Formula & Functional & Remark & Valence-band edge of In0.25Al0.75N above that of In0.0625Al0.8125Ga0.125N [eV] \\
\hline
In0.25Al0.75N/In0.0625Al0.8125Ga0.125N on Cd0.125Zn0.875O(0001) & ML-HSE06+SOC & this method failed a lab check & 0.09 \\